# ML estimates for materials that may not exist

Compound	Space group	Method	Remark	Result
bilayer AgBiP2S6	-	ML-r2SCAN+rVV10	this method failed a lab check	work of separation 0.267 J/m²
Cmcm BaPdS2 (110)/R-3c Al2O3 (11-23)	-	ML-r2SCAN+rVV10 with HSE06 band edges	-	valence offset (film less substrate) 2.60 eV
R-3m B(10-11) on P-3m1 La2O2S(01-11)	-	ML-r2SCAN+rVV10	this method failed a lab check	work of separation 1.90 J/m²
Sr2ZnPd4Pt2O9	I-4m2	ML-r2SCAN	-	predicted band gap 0.00 eV
amorphous Hf55Ba28Si9Zr8 oxide	-	ML-r2SCAN+rVV10	a learned potential made the glass	formation energy -3.57 eV/atom
indium-antimony-selenium glass (3 at.% In, 12 at.% Sb and 85 at.% Se)	-	ML-r2SCAN with HSE06's shift	a learned potential made the glass; this method failed a lab check	predicted Tauc gap 1.26 eV
ML ZrS3 in contact with Pb (110)	-	ML-r2SCAN+rVV10 with HSE06 band edges	this method failed a lab check	electron barrier 0.06 eV
UP2O6F2	P-3m1	ML-r2SCAN+rVV10	-	formation energy -2.95 eV per atom
Cs4Na2Bi2IrI3Br12	P-1	ML-r2SCAN+rVV10	-	electron effective mass 0.94 electron masses
La4ScAlP4	Cmmm	ML-r2SCAN	-	bulk modulus 72 GPa
Si26.8B5.6Hf2.4O61.9N3.3 glass	-	ML-r2SCAN+rVV10	a learned potential made the glass	density 2.62 g/cm³
Pm-3m PbTiO3 (100)/C2/c LuNbO4 (010)	-	ML-r2SCAN+rVV10	this method failed a lab check	work of separation 1.40 J/m²